# Machine-learning estimates (not simulated directly)

Calculations on La3RuSi3 in C2/m with ML-DFT (r2SCAN) yield an elastic constant (C33) of 122 GPa.